Machine-learning estimates, not calculations

Calculations on the interstitial Ta atom with charge +5 in tetragonal ZrO2 with estimated r2SCAN yield a migration barrier of 2.6 eV.
With estimated HSE06, we obtain for Al occupying one Ca site and Na occupying one Ca site on neighbouring sites in CaF2 [Fm-3m] a binding energy (positive if they attract) (Al_Ca(+1) + Na_Ca(0) → Al_Ca–Na_Ca(+1)) of 0.41 eV.
With estimated HSE06, we obtain for Al_int in charge state +1 in Ga2O3 [C2/m] (β-phase) a migration barrier of 1.19 eV.
Calculations on a Ni_Al substitution beside In in place of one Al atom in wurtzite AlN [P63mc] with surrogate HSE06 yield a reaction energy gain for In_Al(0) + Ni_Al(0) → In_Al–Ni_Al(0) of 0.02 eV.
Calculations on F on O's site next to Li on Hf's site in monoclinic HfO2 [P21/c] with ML-estimated HSE06 yield an energy lowering upon pairing, F_O(+1) + Li_Hf(-3) → F_O–Li_Hf(-2) of 1.43 eV.
With surrogate HSE06, we obtain for an extra, interstitial F atom beside substitutional Ca on the B sublattice in h-BN [P63/mmc] a binding energy with pair and constituents neutral of 3.38 eV.
Calculations on Hf on Ga's site next to interstitial F in wurtzite GaN [P63mc] with surrogate HSE06 (remark: shallow levels aren't counted) yield a E(+1/0) − E_VBM of 0.23 eV.
With ML-predicted HSE06, we obtain for the nearest-neighbour configuration of one Fe atom in an interstitial position and Re occupying one Si site in 4H-SiC [P63mc] an energy lowering upon pairing, Re_Si(-1) + Fe_i(0) → Re_Si–Fe_i(-1) of 1.45 eV.
Calculations on interstitial Co next to interstitial Cu in wurtzite BeO with ML-predicted HSE06 yield an equilibrium binding energy at mid-gap of -0.25 eV.
Calculations on one O atom in an interstitial position and Be at a site normally held by Zn side by side in zinc-blende ZnTe with surrogate HSE06 yield a complex binding energy, Be_Zn(0) + O_i(0) → Be_Zn–O_i(0) of 0.31 eV.
Calculations on the Be_In-O_P complex in zinc-blende InP [F-43m] with estimated HSE06 yield a pair binding energy at total charge 0 of 0.7 eV.
Calculations on the first-neighbour pair formed by the Cl_O substitutional defect and one N atom in an interstitial position in θ-Al2O3 with ML-estimated HSE06 (remark: shallow levels aren't counted) yield an energy of the +3/+2 transition above the valence band top of 0.19 eV.
With estimated HSE06, we obtain for a Cu_i interstitial beside Sb on the Si site in alpha-quartz SiO2 (remark: shallow levels aren't counted) a position of the +2/+1 level above the VBM of 3.11 eV.
Calculations on one Te atom in place of a host N atom in the first coordination shell of Sn substituting for Si in β-Si3N4 [P63/m] with ML-estimated HSE06 (remark: shallow levels aren't counted) yield an energy of the +1/-1 transition above the valence band top of 3.19 eV.
With ML-HSE06, we obtain for an iron atom occupying a zinc site next to an extra, interstitial iron atom in wurtzite ZnO (remark: shallow levels aren't counted) a E(+2/+1) − E_VBM of 1.41 eV.
Calculations on Mn substituting for Ga beside In substituting for Ga in zinc-blende GaP with ML-estimated HSE06 (remark: shallow levels aren't counted) yield a transition level for 0/-1 relative to the VBM of 0.64 eV.
Calculations on Ga occupying one Zn site next to K at a site normally held by Ga in crystalline InGaZnO4, with Ga and Zn ordered in rows with ML-estimated HSE06 (remark: shallow levels aren't counted) yield a ε(0/-1) above the valence band maximum of 0.95 eV.
With estimated HSE06, we obtain for the first-neighbour pair formed by a single Re atom replacing Mg and Be on the Mg sublattice in MgO [Fm-3m] (remark: shallow levels aren't counted) a location of ε(0/-1) above the valence band edge of 5.56 eV.
With ML-HSE06, we obtain for substitutional Na on the Hf site paired with Ti substituting for Hf at nearest-neighbour distance in HfZrO4 [Pc] (an ordered alloy) a complex binding energy, Na_Hf(+1) + Ti_Hf(0) → Na_Hf–Ti_Hf(+1) of 0.49 eV.
Calculations on the first-neighbour pair formed by Sb substituting for Ge and Ga on the Ge sublattice in germanium with ML-predicted HSE06 yield a binding energy for E_F pinned at mid-gap of 0.44 eV.
With ML-HSE06, we obtain for the first-neighbour pair formed by the W_In substitutional defect and a single Te atom replacing As in CuAu-I ordered InGaAs2 (an ordered alloy) a binding energy (positive if they attract) (Te_As(+1) + W_In(+1) → Te_As–W_In(+2)) of -0.1 eV.
Calculations on the first-neighbour pair formed by a single Ni interstitial and the Cd_La substitutional defect in hexagonal La2O3 with ML-HSE06 (remark: shallow levels aren't counted) yield a (+3/+2) level measured from the valence band maximum of 0.36 eV.
With ML-estimated HSE06, we obtain for phosphorus on the titanium site next to rhenium substituting for titanium in rutile (TiO2) (remark: shallow levels aren't counted) a +1/0 thermodynamic level below the CBM of 0.36 eV.
Calculations on S on the O site next to Ti at an In site in bixbyite In2O3 with ML-HSE06 (remark: shallow levels aren't counted) yield a distance of the +5/+3 level below the conduction band of 1.93 eV.